Machine-learning estimates (not simulated directly):

an ML model of a learned potential run on amorphous As45Te43S12 finished: density (d) = 4.96 g/cm^3
ML-r²SCAN+rVV10 with HSE06 band edges run on ZnF2(110) deposited on ZnWO4(110) finished: VBO (film − the substrate) = -1.03 eV
ML-DFT-r2SCAN run on (112)-oriented AgLaN2 surface in No. 63 finished: work function φ = 3.09 eV
ML-r²SCAN with HSE06 band edges run on Sc5Si3/Si(111) interface, with Li segregation (remark: this method failed a lab check) finished: n-type Schottky barrier height = 0.19 eV
ML-DFT-r2SCAN run on Sr2BiLuO6 in Fm-3m finished: shear modulus G = 76 GPa
ML-DFT-r2SCAN run on interface between Mo3Re and amorphous Al2O3 (remark: a learned potential made the glass) finished: work of separation with slabs frozen at the interface geometry = 2.36 J/m2
ML-HSE06+SOC run on interface of HgxZn1−xS (x = 0.375) with GaAs1−xPx (x = 0.75) (substrate: InP(001)) (remark: this method failed a lab check) finished: CBO (second layer − the first layer) = 0.44 eV
ML-DFT-r2SCAN run on AlMnB4 in No. 55 finished: shear modulus G = 156 GPa